Recall: the ML-estimated lattice constant a of KNd3Zn2O8 [Fd-3m, No. 227] is 7.04 Å.
The ML-estimated lattice parameter a of Cs2LiDyBr6 (Fm-3m, No. 225) is 10.59 Å (room temperature).
CsSiSn3 (P-31m) is known to have a room-temperature ML-estimated lattice constant a of 9.82 Å.